1. amorphous Se46Ga30Ag24: ML-r2SCAN with HSE06's shift (remark: a learned potential made the glass; this method failed a lab check) estimated Tauc gap 1.3 eV
2. amorphous MgO-Al2O3-Ta2O5 (molar ratio 70.1:22.7:7.1): ML-HSE (remark: a learned potential made the glass) estimated gap with tail states 5.0 eV
3. ZnTe0.3125Se0.6875/Ge grown on ZnSe(110): ML-HSE06+SOC (remark: this method failed a lab check) electron barrier from the first layer into the second -0.2 eV
4. cubic GeNi2Sc (space group #225): ML-r²SCAN formation energy -0.5 eV per atom
5. amorphous Ga2O3 on InAs: ML-r2SCAN with hybrid band edges (remark: a learned potential made the glass; this method failed a lab check) electron barrier 1.2 eV
6. monoclinic CuIP4Se4 (space group #9): ML-r2SCAN+rVV10 formation energy -0.1 eV per atom
7. cubic Ir (space group #225), single lanthanum impurity atom: ML-r²SCAN heat of solution from its element 1.8 eV
8. tetragonal AcNbO4 (space group #88), (001) surface: ML-r²SCAN ionization potential 6.9 eV